Surrogate-model predictions

Be replacing a Si atom next to a C atom occupying a N site in beta-Si3N4 in P63/m was studied in estimated HSE06, where its binding energy (positive if they attract) (Be_Si(-2) + C_N(-1) → Be_Si–C_N(-3)) equals -1.99 eV.

Within ML-estimated HSE06, C occupying one O site and Sc on the Mg sublattice on neighbouring sites in rock-salt MgO is found to have a binding energy associated with C_O(-2) + Sc_Mg(+1) → C_O–Sc_Mg(-1) of 1.72 eV.

A complex of substitutional Ge on the Al site and Sn substituting for Al at nearest-neighbour separation in wurtzite AlN was studied in ML-predicted HSE06, where its neutral complex dissociation energy equals 1.58 eV.

In on the Ga sublattice paired with Ta at a site normally held by Ga at nearest-neighbour distance in zinc-blende GaP in F-43m was studied in ML-HSE06, where its charge-neutral pair binding energy equals 0.1 eV.

Within ML-HSE06, the nearest-neighbour configuration of Be substituting for Al and P at a site normally held by Al in α-Al2O3 is found to have a charge-conserving binding energy for Be_Al(0) + P_Al(+2) → Be_Al–P_Al(+2) of 0.5 eV.

Within ML-estimated HSE06, the 1NN complex of one Li atom in place of a host Hf atom with the Cu_i defect in monoclinic HfO2 is found to have a binding energy (positive if they attract) (between neutral defects) of 7.24 eV.

The As_In-Cu_In pair in bixbyite In2O3 was studied in ML-HSE06, where its binding energy with pair and constituents neutral equals 3.27 eV.

Within ML-estimated HSE06, the first-neighbour pair formed by the V_La defect and Ga substituting for La in hexagonal La2O3 is found to have a reaction energy gain for Ga_La(0) + v_La(-3) → Ga_La–v_La(-3) of 0.29 eV.